Formula; Symmetry; Case; Theory; Remark; Result
Fe₇TaAl₄; P3̄m1; (101̄4) facet; ML-RPBE; -; adsorption energy of O by RPBE -1.5 eV
Ag₃GeTe₄; C2/m; (110) facet; ML-r2SCAN+rVV10; -; work function 5.0 eV
Au(001)/Mg-terminated cubic perovskite-type KMgF₃(001) interface; -; -; ML-r2SCAN+rVV10 with HSE06 band edges; -; electron barrier 5.3 eV
bcc tungsten; -; dilute Ta impurity; ML-r2SCAN; -; heat of solution from its element -0.5 eV
K₂GeSe₃; P1̄; (110) facet, from the bulk band edges; ML-r2SCAN+rVV10; -; ionization potential 4.8 eV
amorphous 37.4B₂O₃-56.1SiO₂-6.5Li₂O (mol%); -; -; ML-r2SCAN+rVV10; a learned potential made the glass; formation energy -2.7 eV/atom
SrTiO₃(100) (Pm3̄m) with an AlAs(110) (F4̄3m) overlayer, fit 2; -; -; ML-r2SCAN+rVV10 with HSE06 band edges; -; valence offset (film less substrate) 2.7 eV
RuB₂(100) (Pmmn) on W₅Si₃(101) (I4/mcm), fit 2; -; -; ML-r2SCAN+rVV10; this method failed a lab check; work of separation 4.3 J/m²
FeRh₂Au; I4/mmm; (114) facet; ML-r2SCAN; -; work function 4.8 eV
Im-3m W(110) on Pnma YScO3(100); -; -; ML-r2SCAN+rVV10; this method failed a lab check; work of separation 2.1 J/m²
C11H22INO2; P21; -; ML-r2SCAN+rVV10; without LO-TO splitting; highest zone-center phonon frequency 3289 cm⁻¹
ScMoO₄; Pbcn; -; ML-r2SCAN; -; hole mass 4 m_e
Cs₂PtCl₆(110) (Fm3̄m) on NdSe₂(100) (P2₁/c); -; -; ML-r2SCAN+rVV10; this method failed a lab check; work of separation 0.3 J/m²
Ca; Im-3m; dilute Y solute; ML-r2SCAN; -; heat of solution from its element 0.8 eV
Ir(111)/rock salt-type NaF(110) interface; -; -; ML-r2SCAN+rVV10 with HSE06 band edges; -; electron barrier 4.3 eV
Sr₂ScAlO₅; Ima2; vacancy on the oxygen sublattice; ML-DD-RSH-CAM; further charges may be stable; transition level above valence band (+1/0) 5.4 eV
ML SnSe₂ supported on Ir(110); -; -; ML-r2SCAN+rVV10 with HSE06 band edges; this method failed a lab check; electron barrier 0.3 eV
Cu₃Zr₄N₄S₄; R3̄m; (101̄7) facet; ML-r2SCAN; -; work function 4.9 eV
Nb(110)/monoclinic tungsten trioxide-type WO₃(010) interface; -; -; ML-r2SCAN+rVV10 with HSE06 band edges; -; electron barrier -0.1 eV
Ca₃GeCl₈; P3; neutral vacancy on the chlorine sublattice, Cl-rich; ML-r2SCAN+rVV10; -; formation energy 4.0 eV
C dissolved in Ni at 550 K; -; -; ML-r2SCAN; -; free energy of segregation to grain boundaries -0.8 eV
K2RbCrP2O8; P21/m; -; ML-HSE06, on the structure from r2SCAN; -; electronic permittivity 2.6
Ca₄CoTaO₈; P1̄; at 300 K; ML-r2SCAN+U; -; isotopically pure lattice thermal conductivity 4 W/(m K)
CdS (cadmium sulfide); F4̄3m; vanadium incorporated on the cadmium sublattice, in the growth that favours it most; ML-r2SCAN with HSE06 band edges; further charges may be stable; formation energy with Fermi level in mid gap 0.6 eV
Zn₈₁Si₁₉ metallic glass; -; -; ML-r2SCAN; a learned potential made the glass; density 6.0 g/cm³
ScAl₃(111) (Pm3̄m)/Ag₂BaSnSe₄(010) (I222); -; -; ML-r2SCAN+rVV10 with HSE06 band edges; this method failed a lab check; electron barrier 0.7 eV
a-HfO₂/Ti₃In interface; -; -; ML-r2SCAN; "a learned potential made the glass; this method failed a lab check"; effective work function 3.6 eV
Ca₃AlSb₃; Cmce; antisite antimony on the aluminum sublattice; ML-DD-RSH-CAM; further charges may be stable; transition level above valence band (+1/0) 0.4 eV
P42/mnm TiO2(100) on P63/mmc K3Bi(0001); -; -; ML-r2SCAN+rVV10; this method failed a lab check; work of separation 0.7 J/m²
FrTlF₄; Pbcm; -; ML-r2SCAN; -; estimated band gap 3.1 eV
film of VRh₃ on ZnO(0001̄); -; -; ML-r2SCAN with HSE06 band edges; this method failed a lab check; electron barrier 0.1 eV
Cs3TiF7; P4/mbm; (110) surface; ML-r2SCAN; -; ionization potential 5.7 eV